Estimated by a model fitted to DFT

Task: estimate the surrogate r²SCAN+rVV10 result for hexagonal CuS(0001)/B1 NaH(100) (remark: this method failed a lab check: work of separation).
Answer: work of separation W_sep 0.9 J/m²

Task: estimate the surrogate r²SCAN+rVV10 result for Mg(0001) on a Ta-terminated Ta2N(10−11) substrate (remark: this method has passed no lab check, and failed one on pairs that react).
Answer: work of separation W_sep 2.8 J/m²